Estimates, from a fitted model

Columns: ML-estimated lattice thermal conductivity [W/(m K)]; ML-estimated elastic modulus E [GPa]; ML-estimated θ_D [K]; ML-estimated atomic volume [Å³]; ML-estimated enthalpy of formation from the elements [eV/atom]
NiAgS2 | 2.2 59 232 16.94 -0.30
HgCd3Te4 | 1.3 38.6 152 33.5 -0.41
In3Fe | 1.9 117 282 21.3 -0.02
EuSi9Sb2 | 5.7 104 349 21.8 -0.14
ordered Ta0.25Nb0.75W2 | 31 289 333 16.63 -0.03
cubic FeSi0.98Lu0.02 [P213] | 11 304 670 11.34 -0.41
Sr5Ga2P6 | 2.0 76 309 25.6 -1.08
W5Sn2.49P0.51 | 3.2 216 280 16.98 0.12
ZnBi4As4S | 1.0 52 175 26.8 -0.12
RhNiSb6 | 2.9 113 239 23.9 -0.26
FeGe3 | 3.2 159 381 15.57 -0.04
Rb3Ba3Cu2Sb3S11 | 0.68 37.8 208 28.2 -1.19
Eu6Si7S20 | 1.7 55 273 23.4 -1.54
NbFeSn | 6.1 178 346 17.98 -0.15
LaAs0.5Sb0.5 | 4.4 88 247 31.6 -1.51
Al2Sb2Sr | 6.2 70 267 29.3 -0.57
K3AsO3 | 1.0 34.1 270 19.59 -1.82
TlFe2Te3 | 1.3 33.4 150 27.4 -0.22
SiP7Pt3 | 17 213 421 16.19 -0.56
Y3GeAgSe7 | 1.0 73 237 23.7 -1.45
CrSbSe2.7S0.3 | 1.2 57 221 22.6 -0.50
Ba0.8924Sr0.0276Ru4Sb12.04 | 2.1 131 266 23.9 -0.34
RbSeC | 0.9 17.6 148 28.8 -0.41
CaAg4As2 | 0.70 54 191 19.67 -0.31
MgGaCuSe3 | 3.7 61 251 23.0 -0.87
Yb3Zn6CoP9 | 5.4 106 329 18.72 -0.75
Al5AgS8 | 3.3 62 341 20.7 -1.22
CrFe10Bi5 | 1.7 94 227 16.50 0.12
cubic Yb0.3Co4Sb11.96Bi0.04 [Im-3] | 4.4 143 299 22.9 -0.19
PtIn3 | 1.1 97 213 21.9 -0.41
Ti2TlBiTe6 | 0.77 41.1 151 30.1 -0.56
TbBe2Bi2 | 7.8 85 231 22.2 -0.28